Surrogate-model predictions

β-Si3N4 [P63/m], C in place of one Si atom paired with substitutional Mg on the Si sublattice by ML-predicted HSE06 -> binding energy in the neutral charge state 1.6 eV
4H-SiC, S on the C sublattice adjacent to the Cl_C substitutional defect by estimated HSE06 (remark: shallow levels aren't counted) -> thermodynamic charge transition level (+5/+4) from the valence band 1.02 eV
InGaZnO4 [P2/m], N on O's site next to Si on In's site, an ordered alloy by estimated HSE06 (remark: shallow levels aren't counted) -> energy of the +4/+3 transition above the valence band top 0.52 eV
β-Ga2O3 [C2/m], nearest-neighbour pair of a single Mo atom replacing Ga and one Mo atom in place of a host Ga atom by ML-estimated HSE06 -> binding energy with pair and constituents neutral 0.19 eV
α-quartz SiO2, Te_O-K_i complex by ML-predicted HSE06 -> pair binding energy (Te_O(0) + K_i(-1) → Te_O–K_i(-1)) 1.39 eV
GeO2 [P3121], Mo_i^+3, α-quartz by ML-HSE06 -> hopping barrier for long-range diffusion 0.94 eV
α-Al2O3, W at a site normally held by Al with Hf substituting for Al as its nearest neighbour by ML-predicted HSE06 (remark: shallow levels aren't counted) -> thermodynamic charge transition level (+4/+3) from the valence band 1.92 eV
rhombohedral LaAlO3 [R-3c], O monovacancy and substitutional Ga on the O site side by side by ML-estimated HSE06 -> binding energy, neutral complex from neutral partners 1.96 eV
fluorite CeO2, Sn_Ce-F_i complex by surrogate HSE06 (remark: shallow levels aren't counted) -> thermodynamic charge transition level (+1/0) from the valence band 0.63 eV
diamond (C), P_C-Sc_C complex by ML-predicted HSE06 -> neutral binding energy 3.1 eV
zinc-blende GaAs, N_As substitutional defect as a nearest neighbour of Na occupying one Ga site by ML-HSE06 -> charge-conserving binding energy for N_As(0) + Na_Ga(-1) → N_As–Na_Ga(-1) 0.98 eV
wurtzite AlN [P63mc], As on N's site next to Zr on Al's site by ML-estimated HSE06 -> binding energy (attraction positive) for As_N(+3) + Zr_Al(+1) → As_N–Zr_Al(+4) -0.91 eV
orthorhombic Si2N2O, nearest-neighbor pair of Ti replacing a Si atom and substitutional Cu on the Si sublattice by ML-predicted HSE06 (remark: shallow levels aren't counted) -> ε(0/-1) − E_V 1.14 eV
zinc-blende ZnS [F-43m], first-neighbour pair formed by Al at a site normally held by Zn and a single N interstitial by ML-estimated HSE06 -> binding energy of the neutral pair 3.02 eV
GaN [P63mc], Sn_i [0], wurtzite by surrogate r2SCAN -> long-range migration barrier 1.37 eV
HfZrO4 [Pc], complex of Ti substituting for Hf and W substituting for Hf at nearest-neighbour separation, an ordered alloy by estimated HSE06 (remark: shallow levels aren't counted) -> E_C − ε(+3/+2) 5.28 eV
Co [P63/mmc], Na_Co bound to a nearest-neighbour Co vacancy, hcp by ML-r2SCAN -> hopping barrier for long-range diffusion 1.3 eV
zinc-blende SiGe [F-43m], vacancy of Ge next to interstitial Li, an ordered alloy by ML-predicted HSE06 (remark: shallow levels aren't counted) -> transition level above valence band (0/-1) 0.35 eV
NiSi, Cu on Si moving with a neighbouring V_Si, orthorhombic by ML-estimated r2SCAN -> migration barrier 1.62 eV
m-HfO2, nearest-neighbour configuration of In at a site normally held by Hf and the Y_Hf substitutional defect by ML-HSE06 -> binding energy (positive if they attract) (In_Hf(+1) + Y_Hf(0) → In_Hf–Y_Hf(+1)) 0.99 eV
monoclinic ZrO2, nearest-neighbor pair of an extra, interstitial oxygen atom and fluorine replacing an oxygen atom by ML-estimated HSE06 -> binding energy with pair and constituents neutral 2.69 eV
cubic Y2O3 [Ia-3], Ba on the Y site paired with a Ca atom occupying an Y site by ML-estimated HSE06 -> binding energy associated with Ba_Y(+1) + Ca_Y(0) → Ba_Y–Ca_Y(+1) 0.8 eV
bixbyite Sc2O3, Nb_Sc-V_Sc pair by ML-estimated HSE06 (remark: shallow levels aren't counted) -> -1/-2 charge-state transition energy above the VBM 4.55 eV
rutile SnO2, nearest-neighbor pair of Mg substituting for Sn and F replacing an O atom by ML-predicted HSE06 -> energy gain upon F_O(+1) + Mg_Sn(-1) → F_O–Mg_Sn(0) 1.17 eV